Rough figures, taken from calculations and perturbed at random

When F at the O position next to N at the O position in HfO2 (hafnium(IV) oxide) (Pca21) is calculated with approximate HSE, the binding energy E_b (energy cost of separating the pair) for F_{O}[+1] + N_{O}[+1] ⇌ (F_{O}-N_{O})[+2] is 0.14 eV.
When W at the Hf position next to a Zr-site vacancy in HfZrO4 (hafnium zirconate) (Pc) (ordered alloy structure) is calculated with approximate HSE (remark: v_Zr can rearrange into a lower defect; a level of W_Hf–v_Zr may be missing), the binding energy E_b (energy cost of separating the pair) for W_{Hf}[+2] + V_{Zr}[−2] ⇌ (W_{Hf}-V_{Zr})[0] is 0.93 eV.
We ran approximate HSE on Si at the Al position next to Zn at the Al position in corundum (aluminum(III) oxide) and found that its binding energy E_b (energy cost of separating the pair) for Fermi level at the valence band maximum is -0.22 eV.
We ran approximate HSE on C at the Ga position next to a N interstitial in wurtzite gallium mononitride and found that its (+3/+2) CTL above the VBM is 0.65 eV.
When Al at the Si position next to Sn at the Si position in alpha-quartz silicon(IV) oxide is calculated with approximate HSE, the binding energy E_b (energy cost of separating the pair) for Fermi level at the valence band maximum is 0.34 eV.
We ran approximate HSE on B on Si's site next to Sc on Si's site in 4H-SiC (P63mc) and found that its binding energy E_b (energy cost of separating the pair) for Fermi level in the middle of the gap is -0.5 eV.